crystal  symmetry  theory  incompressibility [GPa]
Ti₃Ta₂Y₄N₅O  Cmmm  ML-DFT (r2SCAN)  181
ScPb₅KO₁₂  Pnma  ML-DFT (r2SCAN)  86
Ag8LuSi15Sb40  P1  ML-r²SCAN+U  42.5
AuLaSrSe₃  Cmcm  ML-r²SCAN+rVV10  49.1
BaSr₅S₆  C2/m  ML-r²SCAN+rVV10  52
SnGe₂Si₃  P3̄m1  ML-DFT (r2SCAN)  74
Zn₂Ag₂TeO₆  C2/m  ML-DFT (r2SCAN)  79
BaK₆I₈  Fm3̄m  ML-r²SCAN+rVV10  12.0